These notes report only estimates from a machine-learned model of what the named methods would give, not calculations or measurements. Some random noise has been added.

Estimated relaxed separation energy per unit area for Re(0001) on tetragonal zirconia-type HfO2(101) with 0.43 ML of H where the two meet (remark: this method failed a lab check: a work of adhesion's change between two substrates) (ML-estimated r2SCAN+rVV10): 1.0 J/m2.
With ML-estimated HSE06, the defect-pair binding energy for a single N interstitial in the first coordination shell of the Mn interstitial in Y2O3 (remark: all defects neutral) is 5.2 eV.
Turning to Au(111) in contact with Ti-ended TiB2(0001) (aluminium diboride structure) across an interface containing Zr at a coverage of 1.14 ML (remark: not checked against measurements), the ML-estimated r2SCAN relaxed work of separation (impurity left on the energetically preferred surface) amounts to about 4.4 J/m².
With the ML-estimated r2SCAN+rVV10 functional, the relaxed adhesion energy (work per area to split the interface, minimized over which surface keeps the impurity) for the TiAl(101)/Al-ended 211 MAX-type Ti2AlN(0001) stack with N at 3/4 monolayer coverage between the layers (remark: this method has passed no lab check, and failed one on pairs that react) works out to 1.9 J/m².
Using ML-estimated r2SCAN+rVV10, we find that the work of separation after relaxation for the Nb(110)-on-zircon-type HfSiO4(101) interface carrying 6.9 atoms/nm² of Si (remark: this method failed a lab check: a work of adhesion's change between two substrates) is 1.1 J/m2.
At the ML-estimated r2SCAN level, the interface segregation energy for Te on a host lattice site at the junction of CoSi2 and Si(110) (remark: an idealized interface) is -2.1 eV.
If ML-estimated HSE06 is used for Be on the Ge sublattice as a nearest neighbour of Sc occupying one Ge site in SiGe, the resulting neutral-pair binding energy is 0.9 eV.
